These calculated values have been blurred a little, so none is exact.

According to approximate r2SCAN (VASP, relaxed, k points: 4), the segregation energy relative to the bulk for B substituting for Ge on the film side of the interface between Ge and amorphous Ti0.50Ge0.50 (sample 3, site 5, coordinated by 5 Ti and 3 Ge) equals 0.13 eV.
Modelling a solid solution of silver in titanium at a temperature of 750 K with approximate r²SCAN, one finds that the grain boundary segregation energy for the lowest-energy site is about -0.5 eV.
The predicted segregation energy normalised per defect for the (10-11) ruthenium grain boundary containing an interstitial boron impurity in cavity 1, using approximate r²SCAN, is -1.15 eV.
The short answer is that the approximate r²SCAN 3D migration energy barrier Em for diffusion of interstitial Zr in bixbyite scandia (+2 charge state) is about 1.9 eV.
The approximate HSE06 number for the E_bind (neutral pair from neutral constituents, positive means attraction) of Al on Zr's site next to Cl on O's site in monoclinic ZrO2 (P21/c) is 5.67 eV.
With exchange and correlation described by approximate HSE06, the partitioning energy (bulk Al0.25Ga0.75N minus bulk GaN) for S in place of N at the interface of Al0.25Ga0.75N on GaN(0001) (2.85×10¹⁴ per cm²) is about 0.0 eV.
The predicted 3D migration energy barrier Em for migration of the Cd_Zn–V_Zn pair in zincblende zinc(II) selenide (-2 charge state), using approximate r²SCAN, is about 1.13 eV.
The approximate HSE06 functional places the migration energy for two-dimensional diffusion in the (0 0 1) plane for diffusion of interstitial Ge in wurtzite gallium(III) nitride (+4 charge state) (remark: In r2SCAN a form with the displaced host atom further from the guest, or the host further rearranged, lies up to 0.5 eV below the lowest compact form) at 2.2 eV.
The entry for Mo on In's site next to Si on In's site in bixbyite In2O3 (Ia-3) records the approximate HSE06 E_bind (neutral pair from neutral constituents, positive means attraction) as 0.19 eV.
When iron substituted for aluminum or indium at the interface between In0.5Al0.5As and the InP(001) substrate (1.43 × 10¹⁴ atoms per square centimeter) is treated with approximate HSE06, the bulk-to-interface segregation energy ΔE_seg (In0.5Al0.5As bulk reference) is about -0.06 eV.
We consider N replacing As at the interface between Al0.25Ga0.75As and the GaAs(001) substrate (0.78 × 10¹⁴ atoms per square centimeter), for which the approximate r²SCAN bulk-to-interface segregation energy ΔE_seg (GaAs bulk reference) is about -0.30 eV.
The value we adopt for the approximate HSE06+SOC conduction-band offset (AlAs minus In0.375Ga0.625P) of In0.375Ga0.625P/AlAs on GaAs(001) is 0.00 eV.
